Estimates, from a fitted model

Students should remember that LiBrO3 has an ML-estimated thermal expansion coefficient of 40.7 10⁻⁶/K.